Estimates from a network trained on simulations for materials that may not exist

With ML-r2SCAN+rVV10, we obtain for Pb2Sc7N6 (P-6m2) a real permittivity ε′ at 633 nm of 0.9.

Calculations on zirconium iron germanide (ZrFe6Ge) (P4/mmm) with ML-r2SCAN meta-GGA yield a real permittivity ε′ at 633 nm of -1.7.

With ML-r2SCAN meta-GGA, we obtain for Ti8Sc9As5O9 (Pmm2) a real permittivity ε′ at 633 nm of 5.3.

Calculations on BaCuSb2Pd (Pca21) with ML-r2SCAN+rVV10 yield a real permittivity ε′ at 633 nm of 1.4.

With ML-r2SCAN meta-GGA, we obtain for NaSrCaCuAu (P4/mmm) a real permittivity ε′ at 633 nm of -9.0.

With ML-r2SCAN meta-GGA, we obtain for Ta6VPd (I4/mmm) a real permittivity ε′ at 633 nm of -7.5.

Calculations on zirconium silicide (Zr2Si) (I4/mcm) with ML-r2SCAN meta-GGA yield a real permittivity ε′ at 633 nm of 3.0.

Calculations on MoTeO (P3m1) with ML-r2SCAN+rVV10 yield a real permittivity ε′ at 633 nm of 7.8.

With ML-r2SCAN meta-GGA, we obtain for intermetallic MgCrPt9Rh (P4/mmm) a real permittivity ε′ at 633 nm of -16.4.

With ML-r2SCAN meta-GGA, we obtain for DyYCuSi4Ru (P1) a real permittivity ε′ at 633 nm of 3.0.

Calculations on Bi8Al2Sc4AsO6 (I41/amd) with ML-r2SCAN+rVV10 yield a real permittivity ε′ at 633 nm of 6.5.

With ML-r2SCAN meta-GGA, we obtain for Pt11BiInZnAl (P4/mmm) a real permittivity ε′ at 633 nm of 4.5.

Calculations on Ba3Mg2W4Pt2 (P-3m1) with ML-r2SCAN meta-GGA yield a real permittivity ε′ at 633 nm of 3.8.

With ML-r2SCAN meta-GGA, we obtain for La3CuPd2Au (C2/m) a real permittivity ε′ at 633 nm of -3.3.

Calculations on intermetallic Pd8CuCr2 (R3m) with ML-r2SCAN meta-GGA yield a real permittivity ε′ at 633 nm of -10.6.

With ML-r2SCAN meta-GGA, we obtain for intermetallic Ca2RhAu3Ga4 (Pm) a real permittivity ε′ at 633 nm of -11.4.